| Crystal | Symmetry | Case | Theory | Remark | Result |
|---|---|---|---|---|---|
| platinum containing dissolved calcium at 600 kelvin | - | - | ML-DFT-r2SCAN | - | free energy of solute segregation to grain boundaries -0.81 eV |
| InGaAs (In fraction 0.5)/MgSeTe (Te fraction 0.1875) heterojunction, pseudomorphic on InP(001) | - | - | ML-HSE06 + SOC | this method failed a lab check | VBM of In0.5Ga0.5As relative to MgSe0.8125Te0.1875 1.24 eV |
| BaB2O4 | Imma | O migration by the vacancy mechanism, charge: -2, path: the easiest | ML-HSE06 on a learned potential's paths | - | activation barrier for hopping 0.56 eV |
| Cs2K2Nb3I9Br2 | C2/c | - | ML-HSEsol | - | estimated Eg 1.46 eV |
| interface between YTe and α-Ga2O3(0001) | - | - | ML-r2SCAN with HSE06 band edges | this method failed a lab check | electron Schottky barrier 0.21 eV |
| a-AlSiBaON (24.5 at.% Al, 11.8 at.% Si, 3.2 at.% Ba, 54.5 at.% O and 6.1 at.% N) | - | - | ML-r2SCAN+rVV10 | a learned potential made the glass | energy of formation from the elements -2.94 eV/atom |
| Sn4Pd4WSeO22 | C2, no. 5 | - | ML-DFT-r2SCAN | - | optical dielectric constant calculated with r2SCAN 6.72 |
| Li8Ga7AlO16 | P1, no. 1 | (001) facet | ML-DFT-r2SCAN | - | surface energy per unit area 1.34 J m⁻² |
| C6H6NNaO3S | P21/c | C vacancy | ML-DD-RSH-CAM | further charges may be stable | donor level (0/+1) above Ev 1.15 eV |
| Tl2Hg2(SO4)3 | P2_13, no. 198 | - | ML-DFT-HSE06 | - | electronic dielectric constant 3.07 |
| KTa0.25Sb0.75O3/AgTa0.5Nb0.5O3 heterojunction, pseudomorphic on PrScO3(001) | - | - | an ML model of a dielectric-dependent hybrid + SOC | this method failed a lab check | VBM of KTa0.25Sb0.75O3 relative to AgTa0.5Nb0.5O3 -1.00 eV |
| Al3Sc(111) on HfO2(001) (tetragonal zirconia structure) | - | - | ML-r2SCAN+rVV10 with HSE06 band edges | - | electron Schottky barrier 1.48 eV |
| La4Ge3S12 | R3c, no. 161 | - | ML-DFT-r2SCAN | - | static dielectric constant 19.0 |
| Hf2Be3Bi | R-3m, no. 166 | - | ML-r2SCAN+rVV10 | - | plasma energy 4.06 eV |
| Ba12Lu5Bi9O42 | C2/m, no. 12 | point defect H(i), in the growth that favours it most | ML-r2SCAN with HSE06 band edges | further charges may be stable | defect formation energy at mid-gap -0.15 eV |
| CaGeAs | P4/nmm | - | ML-DFT-r2SCAN | - | bulk elastic modulus 50.5 GPa |
| Mg4Ir | P4/nbm | - | ML-DFT-r2SCAN | - | formation energy per atom -0.23 eV/atom |
| LaMg3Si7Ni9Au2 | P4mm, no. 99 | - | ML-DFT-r2SCAN | - | plasma energy 4.39 eV |
| PtS2 monolayer supported on Rh(100) | - | - | ML-r2SCAN+rVV10 with HSE06 band edges | this method failed a lab check | electron Schottky barrier 1.27 eV |
| S0.43Sb0.29Si0.16Se0.12 glass | - | - | ML-r2SCAN+D3 | a learned potential made the glass | form. energy -0.36 eV/atom |
| amorphous Ti82Zr18 oxide | - | - | ML-r2SCAN+rVV10 | a learned potential made the glass | tensile modulus 128 GPa |
| Zn2SnS4 | Pca2_1, no. 29 | point defect Se(S) | ML-r2SCAN+rVV10 with HSE06 band edges | further charges may be stable | donor level (0/+1) above Ev 0.18 eV |
| La2Ni3 on Si(110) | - | - | ML-r2SCAN with HSE06 band edges | this method failed a lab check | electron Schottky barrier 0.50 eV |
| Nb3Ge on GaN(10-10) | - | - | ML-DFT-r2SCAN | - | γ_int 1.14 J m⁻² |
| hexagonal perovskite Ba5Ta4O15(0001) covered by antifluorite Li2O(111), lattice match 2 | - | - | ML-r2SCAN+rVV10 | this method failed a lab check | work of separation (WoS) 0.71 J m⁻² |
| ScGa2 on Ge(110) | - | - | ML-DFT-r2SCAN | - | γ_int 0.46 J m⁻² |
| amorphous Ge21Si22As9S33Se15 | - | - | ML-DFT-HSE06 | a learned potential made the glass | estimated energy gap excluding band tails 2.30 eV |
| GaB15S16 | Cm | - | ML-DFT-r2SCAN | - | optical dielectric constant calculated with r2SCAN 5.98 |
| Sc2SbS5 | P-1, no. 2 | Sc–Sb antisite pair, charge: 0 | ML-r2SCAN+rVV10 | - | antisite pair formation energy (nearby sites) 0.09 eV |
| orthorhombic AlGaN2(100) [wurtzite (11-20)] with an orthorhombic Nb3B4(001) overlayer | - | - | ML-r2SCAN+rVV10 with HSE06 band edges | this method failed a lab check | electron Schottky barrier 1.81 eV |
| Rb2BaP2O6 | C2/m, no. 12 | (101) facet | ML-DFT-r2SCAN | - | ionization potential 4.71 eV |
| amorphous Hf61Ba29Ti10 oxide | - | - | ML-r2SCAN with HSE06's shift | a learned potential made the glass; this method failed a lab check | estimated optical band gap Eg from the Tauc plot 4.75 eV |